Within ML-DFT-r2SCAN, Sr2Zn2Ge (space group Cmmm) is found to have an interband ε2 at 1.25 eV of 18.5. Within ML-DFT-r2SCAN, tetragonal La₂Ir₃PtGe₄ (space group #115) is found to have an interband ε2 at 1.25 eV of 31.1. Within ML-DFT-r2SCAN, orthorhombic La₃Ir₂Rh₉ (space group #71) is found to have an interband ε2 at 1.25 eV of 46.0. AgTiVS4 (space group P3m1) was studied in ML-r2SCAN+rVV10, where its interband ε2 at 1.25 eV equals 9.2.